Rough figures, taken from calculations and perturbed at random.

The approximate r²SCAN+rVV10 functional places the unrelaxed work of adhesion for the Ag(100)/ML PtS2 junction at about 0.43 J/m2.
With the approximate r2SCAN functional, the binding energy of the complex for (Nb_Hf-Sr_Hf)•• formed from Nb_Hf• + Sr_Hf• (energy released on pairing) for Sr replacing Hf adjacent to Nb replacing Hf in monoclinic HfO2 (remark: the host may rearrange around Nb_Hf–Sr_Hf(+2); a lower state of Nb_Hf–Sr_Hf(+2) may be missing; the host may rearrange around Sr_Hf(+1)) works out to about -0.3 eV.
With exchange and correlation described by approximate HSE06, the binding energy of the complex for (B_Be-Vac_Be)′′′′′ formed from B_Be′′′ + Vac_Be′′ (energy released on pairing) for a Be vacancy defect adjacent to B replacing Be in wurtzite BeO (P6_3mc) (remark: some electrons of B_Be–v_Be(-5) may be the host's own; B_Be–v_Be(-5) may not be converged) is -1.94 eV.
When Se replacing As at the interface between AlAs and the GaAs(001) substrate (incorporated dose: 1.56x10^14 at/cm2) is treated with approximate HSE06, the E_seg (relative to bulk GaAs) is about -0.08 eV.
For the transition level ε(+/0) measured from the VBM of Mn at an interstitial site adjacent to substitutional Ga in Si, approximate HSE06 yields about 0.7 eV.
According to approximate r²SCAN+rVV10 with HSE06 band edges, the conduction band offset of PtTeS with respect to TiNBr for PtTeS on TiNBr equals -0.11 eV.
The approximate r²SCAN+rVV10 with HSE06 band edges number for the conduction band offset of InGaO3 with respect to Zn2SnO4 of a hexagonal InGaO3(11-20)/orthorhombic Zn2SnO4(001) [spinel (100)] heterostructure is about 0.05 eV.
For Li on Ga's site next to Sn on Ga's site in beta-Ga2O3 (C2/m), the binding energy of the complex for Fermi energy at mid-gap (energy released on pairing) expected from approximate HSE06 is 0.7 eV.
